These calculated values have been blurred a little, so none is exact.

Applied to the Ga0.5In0.5P/Ge heterojunction on a (110) Ge substrate, approximate HSE06 + SOC gives the E_v(first layer) - E_v(second layer) as about -0.69 eV.
Applied to the interface of Ge on Si(110), approximate HSE gives the E_c(Ge) - E_c(Si) as about 0.0 eV.
For the E_v(first layer) - E_v(second layer) of the PbTi0.75Sn0.25O3/KTaO3 heterojunction on a (001) GdScO3 substrate, approximate dielectric-dependent hybrid + SOC yields about 1.0 eV.
For Al_Ga or Al_In at the In0.5Ga0.5P/GaAs(001) interface (1.56×10¹⁴ per cm²), approximate r²SCAN gives the energy of segregation to the interface from within GaAs as -0.16 eV.
For the work of separation per unit area for the NdZn (110)/Ti2Se (100) interface, the approximate r²SCAN+rVV10 value is 2.71 J m-2.
The work of separation per unit area for the Mo5Si3 (100)/BaTe (100) interface (remark: this method failed a lab check: work of separation), according to approximate r²SCAN+rVV10, is about 1.9 J m-2.
This section concerns La solute in Mo at 900 K, whose minimum segregation energy in approximate r²SCAN is -2.71 eV.
For Al on Ge's site next to As on Ge's site in diamond-cubic Ge (Fd-3m), approximate HSE gives the E_b (energy released on pairing) for neutral pair from neutral constituents as 1.15 eV.
